Estimated by a model fitted to DFT

ML-predicted hybrid DFT (HSE06) gives a complex of an interstitial Co atom and a N-on-O substitution in monoclinic HfO2 (#14) a binding energy of the complex for Fermi energy at the conduction band edge (positive means attraction) of 0.1 eV.

estimated hybrid DFT (HSE06) gives a complex of antisite Zr on the O sublattice and a Fe-on-Zr substitution in ordered Hf0.5Zr0.5O2 (#7) (an ordered alloy) a binding energy of the complex for Fe_Zr^{2-} + Zr_O^{0} → (Fe_Zr–Zr_O)^{2-} (positive means attraction) of 1.91 eV.

ML-hybrid DFT (HSE06) gives a complex of a P-on-Si substitution and a Be-on-C substitution in 4H-CSi (#186) a binding energy of the complex for Be_C^{0} + P_Si^{+} → (Be_C–P_Si)^{+} (positive means attraction) of 1.21 eV.

surrogate hybrid DFT (HSE06) predicts that a complex of an interstitial C atom and a single vacancy in diamond cubic Si has a binding energy of the complex for neutral pair from neutral constituents (positive means attraction) of 3.23 eV.

ML-hybrid DFT (HSE06) predicts that Li on Al's site next to Zr on Al's site in α-Al2O3 (R-3c) has a binding energy of the complex for Fermi energy at mid-gap (positive means attraction) of 1.32 eV.

ML-predicted hybrid DFT (HSE06) gives C on Zr's site next to Re on Zr's site in monoclinic ZrO2 (P21/c) a binding energy of the complex for C_Zr^{2-} + Re_Zr^{0} → (C_Zr–Re_Zr)^{2-} (positive means attraction) of 0.73 eV.

ML-estimated hybrid DFT (HSE06) gives a complex of an interstitial N atom and N at a substitutional site in diamond (C) a binding energy of the complex for Fermi energy at the conduction band edge (positive means attraction) of 1.94 eV.

ML-predicted hybrid DFT (HSE06) predicts that a complex of interstitial Si and a Sr-on-Hf substitution in zircon-type HfO4Si has a binding energy of the complex for Sr_Hf^{2-} + Si_i^{2+} → (Sr_Hf–Si_i)^{0} (positive means attraction) of 2.45 eV.